| Crystal | Theory | Remark | E_form [eV/atom] |
|---|---|---|---|
| amorphous Hf17.8Si8.7Nb5.8O67.6 | ML-r2SCAN+rVV10 | a learned potential made the glass | -3.3 |
| amorphous Al82Pb14As4 oxide | ML-r2SCAN+rVV10 | a learned potential made the glass | -2.9 |
| amorphous silver-arsenic-selenium-sulfur (37 at.% Ag, 15 at.% As, 38 at.% Se and 10 at.% S) | ML-r2SCAN+rVV10 | a learned potential made the glass | 0.0 |
| amorphous Zn20.5Ga13.2Sn6.8Al2.1O57.3 | ML-r2SCAN+rVV10 | a learned potential made the glass | -1.8 |
| amorphous IGZO (Zn:Ga:In = 44:29:27) | ML-r2SCAN+rVV10 | a learned potential made the glass | -1.8 |
| amorphous Si23.5Ca17.1O49.9N9.5 | ML-r2SCAN+rVV10 | a learned potential made the glass | -2.9 |
| amorphous Zr5Se44S51 | ML-r2SCAN+rVV10 | a learned potential made the glass | 0.0 |
| amorphous La69Y31 oxide | ML-r2SCAN+rVV10 | a learned potential made the glass | -3.7 |